Machine-learning estimates, not calculations

With estimated r2SCAN+rVV10, we obtain for Sc(0001) in contact with MoB(110) (α-MoB structure) (remark: this method has passed no lab check, and failed one on pairs that react) an ideal work of separation of 4 J m-2.
With estimated r2SCAN+rVV10, we obtain for hexagonal AlB2(10-12) deposited on cubic CoSi(100) an ideal work of separation of 2.9 J m-2.
With estimated r2SCAN+rVV10, we obtain for body-centered cubic V(100) deposited on rhombohedral ZnSnF6(11-20) (remark: this method failed a lab check: work of separation) an ideal work of separation of 2.7 J m-2.
With estimated r2SCAN+rVV10, we obtain for hexagonal Cr2AlC(0001) deposited on tetragonal V3B2(100) an ideal work of separation of 5.4 J m-2.
Calculations on Fm-3m YB12(111) on Fd-3m YIr2(111) with estimated r2SCAN+rVV10 yield an ideal work of separation of 5.8 J m-2.
Calculations on Pm-3m PrHg(100) on I4/mmm TiGa3(101) with estimated r2SCAN+rVV10 yield an ideal work of separation of 2.7 J m-2.
Calculations on tetragonal PtS(101) deposited on cubic OsSi(100) with estimated r2SCAN+rVV10 yield an ideal work of separation of 2.3 J m-2.
Calculations on Fm-3m HfN(100) on Cmcm LaRh(111) with estimated r2SCAN+rVV10 yield an ideal work of separation of 1.8 J m-2.
Calculations on tetragonal BaTiO3(110) deposited on tetragonal CuGaSe2(110) with estimated r2SCAN+rVV10 yield an ideal work of separation of 1.1 J m-2.
With estimated r2SCAN+rVV10, we obtain for Fd-3m ZrMo2(100) on Cmc21 K2Se3(010) (remark: this method failed a lab check: work of separation) an ideal work of separation of 3.2 J m-2.
Calculations on tetragonal Zr2Ni(101) deposited on monoclinic NbSe3(10-1) with estimated r2SCAN+rVV10 yield an ideal work of separation of 2.6 J m-2.
Calculations on P6/mmm ZrB2(10-11) on C2 Ni5Ge3(100) with estimated r2SCAN+rVV10 yield an ideal work of separation of 4.2 J m-2.
With estimated r2SCAN+rVV10, we obtain for Na(110) in contact with B-terminated MgB2(0001) (aluminium diboride structure) (remark: this method has passed no lab check, and failed one on pairs that react) an ideal work of separation of 2.2 J m-2.
With estimated r2SCAN+rVV10, we obtain for monoclinic CuAl(001) deposited on orthorhombic ScAlN2(110) [wurtzite (10-10)] (remark: this method failed a lab check: work of separation) an ideal work of separation of 1.9 J m-2.
Calculations on cubic TmAu(111) deposited on rhombohedral MoB2(10-14) with estimated r2SCAN+rVV10 yield an ideal work of separation of 2.8 J m-2.
With estimated r2SCAN+rVV10, we obtain for Fm-3m Ag(111) on R-3m UO2F2(0001) (remark: this method failed a lab check: work of separation) an ideal work of separation of 0.4 J m-2.
With estimated r2SCAN+rVV10, we obtain for antifluorite Ir2P(111) deposited on ε-Ni3N(0001) an ideal work of separation of 4 J m-2.
Calculations on P63/mmc Be(0001) on Pm-3m VTc(100) with estimated r2SCAN+rVV10 yield an ideal work of separation of 4.4 J m-2.
With estimated r2SCAN+rVV10, we obtain for I41/a BaWO4(112) on P4/nmm BiOCl(001) an ideal work of separation of 0.4 J m-2.
With estimated r2SCAN+rVV10, we obtain for hexagonal AlN(11-20) deposited on cubic antiperovskite Sr3BiN(100) an ideal work of separation of 1.5 J m-2.
With estimated r2SCAN+rVV10, we obtain for tetragonal MoSi2(110) deposited on hexagonal Cd(0001) an ideal work of separation of 1.6 J m-2.
Calculations on P4/nmm TaMoN(001) on Cmcm TiSi2(001) with estimated r2SCAN+rVV10 yield an ideal work of separation of 1.8 J m-2.
Calculations on tetragonal Zr3Si(100) deposited on cubic SrO(100) with estimated r2SCAN+rVV10 (remark: this method failed a lab check: work of separation) yield an ideal work of separation of 1.5 J m-2.
Calculations on Pd(001) on Al2SiO5(001) (andalusite structure) with estimated r2SCAN+rVV10 (remark: this method failed a lab check: a work of adhesion's change between two substrates) yield an ideal work of separation of 1 J m-2.